Surrogate-model predictions

Compound	Symmetry	Case	Functional	Remark	Result
β-Ga2O3	C2/m	substitutional Nb on the Ga site paired with Si at a site normally held by Ga at nearest-neighbour distance	estimated HSE06	shallow levels aren't counted	ε(+2/+1) − E_V 3.29 eV
rhombohedral LaAlO3	-	nearest-neighbor pair of Zr on the Al site and a Cl_O substitution	ML-estimated HSE06	shallow levels aren't counted	transition level for +2/+1 relative to the VBM 5.31 eV
theta-Al2O3	-	V_O defect in the first coordination shell of the Be-on-Al substitution	estimated HSE06	shallow levels aren't counted	+1/-1 charge-state transition energy above the VBM 4.32 eV
diamond (C)	-	nearest-neighbour pair of interstitial Mn and a single Fe interstitial	ML-HSE06	shallow levels aren't counted	transition level for 0/-1 relative to the VBM 4.62 eV